Estimated by a model fitted to DFT

We ran surrogate HSE06 on Ga on B's site next to interstitial Cr in h-BN (space group P63/mmc) (remark: shallow levels aren't counted) and found that its 0/-1 charge-state transition energy above the VBM is 4.74 eV.
We ran ML-HSE06 on a single Re atom replacing Zr directly beside substitutional Mo on the Zr site in monoclinic ZrO2 (space group P21/c) (remark: shallow levels aren't counted) and found that its -1/-2 thermodynamic level (from VBM) is 4.86 eV.
When one B atom in place of a host Ti atom directly beside substitutional Y on the Ti site in anatase (TiO2) is calculated with ML-HSE06 (remark: shallow levels aren't counted), the transition level for 0/-1 relative to the VBM is 1.29 eV.
When the Ag_Zn-Sr_Zn pair in wurtzite ZnO is calculated with ML-estimated HSE06, the binding energy at E_F = the conduction band's bottom is 0.04 eV.
We ran estimated HSE06 on Si on the S sublattice with Se occupying one S site as its nearest neighbour in 2H-MoS2 (remark: shallow levels aren't counted) and found that its (-1/-2) level measured from the valence band maximum is 1.29 eV.
We ran estimated HSE06 on the Sn_Ge-N_i complex in quartz-type GeO2 (remark: shallow levels aren't counted) and found that its 0/-1 thermodynamic level (from VBM) is 3.45 eV.
We ran ML-predicted HSE06 on a complex of an empty O lattice site and Lu on the Hf sublattice at nearest-neighbour separation in polar orthorhombic HfO2 and found that its binding energy of the -1 complex is 0.03 eV.
We ran surrogate r2SCAN on W hopping via vacancies in Sc2O3 (space group Ia-3) (bixbyite, on Sc's site, paired with a vacancy of Sc, charge 0) and found that its activation energy for migration is 3.25 eV.
We ran ML-r2SCAN on the W_In-V_In pair in the 0 charge state in In2O3 (space group Ia-3) (bixbyite) and found that its energy barrier for diffusion (excluding formation) is 3.31 eV.
When Be at an interstitial site in the first coordination shell of a single Li interstitial in wurtzite GaN is calculated with ML-predicted HSE06, the binding energy of the complex formed via Be_i(+2) + Li_i(+1) → Be_i–Li_i(+3) is -0.76 eV.
We ran surrogate HSE06 on one Cu atom in an interstitial position paired with the N-on-Sb substitution at nearest-neighbour distance in zinc-blende GaSb (remark: shallow levels aren't counted) and found that its +1/0 thermodynamic level below the CBM is 0.17 eV.
We ran ML-r2SCAN on O-site As with an adjacent O vacancy, q = +1 in Al2O3 (space group R-3c) (corundum) and found that its migration barrier is 2.98 eV.
We ran surrogate HSE06 on a nearest-neighbor pair of a Si vacancy and Ag replacing a Si atom in silicon (remark: shallow levels aren't counted) and found that its -1/-2 charge-state transition energy above the VBM is 1.1 eV.
When a complex of N at a site normally held by P and B occupying one In site at nearest-neighbour separation in cubic InP (space group F-43m) is calculated with ML-HSE06, the binding energy (positive if they attract) (between neutral defects) is -0.3 eV.
We ran estimated r2SCAN on Al-site As with an adjacent Al vacancy in charge state -3 in AlN (wurtzite) and found that its energy barrier for diffusion (excluding formation) is 2.67 eV.
When Ga occupying one N site and substitutional O on the N site side by side in beta-Si3N4 is calculated with ML-HSE06 (remark: shallow levels aren't counted), the ε(-2/-3) − E_V is 5.14 eV.